Surrogate-model predictions

Nb3Sn (110) (Pm-3n)/TaN (10-10) (P-62m) interface by surrogate r²SCAN+rVV10 -> W_sep 4.5 J/m^2
Co (10-10) (P6_3/mmc)/TbN (100) (Fm-3m) interface by surrogate r²SCAN+rVV10 (remark: this method failed a lab check: work of separation) -> W_sep 2.1 J/m^2
P63mc CdSe(11-20) on Cmce Ta3I7(001) by surrogate r²SCAN+rVV10 -> W_sep 0.2 J/m^2
LaSb (100) (Fm-3m)/Na2PtO2 (010) (Immm) interface by surrogate r²SCAN+rVV10 (remark: this method failed a lab check: work of separation) -> W_sep 0.9 J/m^2